Approximate values: calculated results with some random noise added.

Q: What is the approximate HSE06 (−/0) charge transition level above the VBM for the vacancy-calcium pair (v_O–Ca_Al) in alpha-Al2O3? A: about 5.3 eV.
Within approximate r2SCAN, the upper limit of the migration energy for three-dimensional diffusion for migration of the zinc interstitial in SnO (P4/nmm, #129, tetragonal, +2 charge state) comes to about 1.37 eV.
Our approximate r2SCAN (VASP, on a learned potential's structure, cutoff ev: 450, mesh ang: 32) estimate of the segregation energy normalized by the number of defects for a Σ11(113) grain boundary in Ir with H in hole 1 is about -0.35 eV.
The predicted lowest energy found at a separation of 4.06 Å relative to the nearest-neighbor pair (charge state -3) for the vacancy-fluorine pair (v_Zr–F_O) in zircon (ZrSiO4), using approximate r2SCAN, is about 1.3 eV.
